Surrogate-model predictions

{"compound": "LiGa(110) (Fd3̄m)/SnO₂(110) (P4₂/mnm) stack", "method": "estimated r2SCAN+rVV10", "remark": "this method failed a lab check: work of separation", "work of separation [J/m²]": 1.85}
{"compound": "Pd₄Se(001) (P4̄2₁c)/Ca₃Ti₂O₇(100) (Cmc2₁) stack", "method": "estimated r2SCAN+rVV10", "remark": "this method failed a lab check: work of separation", "work of separation [J/m²]": 1.68}